Neither calculated nor measured, every value below is a machine-learned model's estimate of what the named method would find. Some random noise has been added.

If surrogate r2SCAN is used for an interstitial vanadium atom at the interface between Pd₂Si and SiGe(110) (remark: an idealized interface), the resulting segregation energy (final minus initial energy as the dopant leaves the semiconductor interior for the best interface site) is -1.31 eV.
In surrogate r2SCAN, the bulk-to-interface transfer energy (dopant energy at the best interface site minus that in the semiconductor) associated with a single silver interstitial at the boundary between Si(111) and a film of CoSi₂ (remark: an idealized interface) is -0.69 eV.
Result for the Pd_i defect at the interface of NiGe on Ge(111) (remark: an idealized interface), surrogate r2SCAN level, segregation energy (best interface site versus semiconductor bulk, negative values favour pile-up): -1.2 eV.
With surrogate r2SCAN, the interfacial dopant segregation energy for aluminum substituting for Si at the interface of Si(111) with an overlayer of Cr (remark: an idealized interface) is about -1.3 eV.
For the dopant segregation energy of the N_Si substitutional defect at the interface between TaB₂ and Si(110) (remark: an idealized interface), surrogate r2SCAN yields -2.8 eV.
Evaluating the interfacial dopant segregation energy for beryllium substituting for Si where a-Zn₀.₇Zr₀.₃O₁.₃ meets Si(100) (remark: an idealized interface; a learned potential made the glass) with surrogate r2SCAN gives -0.7 eV.
What does surrogate r2SCAN give for the segregation energy per atom (most stable interface position minus a position inside the semiconductor) of palladium at an interstitial site located at the SiGe(100)/a-Ti₀.₈B₀.₂O₁.₆₃N₀.₁₈ boundary (remark: an idealized interface; a learned potential made the glass)? -0.64 eV.
System: carbon on a host lattice site at the junction of Gd₃Si₅ (AlB2 type with ordered vacancies) and Ge(111) (remark: an idealized interface); functional: surrogate r2SCAN; segregation energy (minimum dopant energy over interface sites minus its energy within the semiconductor): about -0.41 eV.
The predicted segregation energy for one ruthenium atom in an interstitial position at the buried interface of Mo₃Si (A15)-covered Si(111) (remark: an idealized interface), using surrogate r2SCAN, is -1.6 eV.
Estimated segregation energy (final minus initial energy as the dopant leaves the semiconductor interior for the best interface site) for indium at a site normally held by Si in the interfacial region of BaGe/Si(100) (remark: an idealized interface) (surrogate r2SCAN): -1.7 eV.
According to surrogate r2SCAN, the segregation energy (dopant energy at the best interface site minus that inside the semiconductor) for one phosphorus atom in place of a host Si atom at the plane of contact between Mo and Si(111) (remark: an idealized interface) equals about -1.10 eV.
The surrogate r2SCAN result for the segregation energy (minimum dopant energy over interface sites minus its energy within the semiconductor) of nitrogen substituting for Si located at the SiGe(110)/NiGe boundary (remark: an idealized interface) is -2.2 eV.
The predicted segregation energy for an interstitial scandium atom sitting between the Sc film and the Si(100) surface (remark: an idealized interface), using surrogate r2SCAN, is -1.96 eV.
This section concerns antimony substituting for Si at the buried interface of ZrGe₂-covered SiGe(110) (remark: an idealized interface), whose segregation energy (best interface site versus semiconductor bulk, negative values favour pile-up) in surrogate r2SCAN is -1.1 eV.
For one tantalum atom in an interstitial position sitting between the BeAu (relaxed from COD 1510595) film and the Si(111) surface (remark: an idealized interface), surrogate r2SCAN gives the segregation energy (final minus initial energy as the dopant leaves the semiconductor interior for the best interface site) as -2.2 eV.
The surrogate r2SCAN data give the energy of segregation (dopant at the optimal interface site minus dopant in the semiconductor) for interstitial lithium at the La (fcc)/SiGe(100) interface (remark: an idealized interface) as -0.8 eV.
The surrogate r2SCAN interface segregation energy (lowest-energy interface site minus semiconductor bulk site) for an interface between SrSi and SiGe(110) containing arsenic on the Si sublattice (remark: an idealized interface) is -1.5 eV.
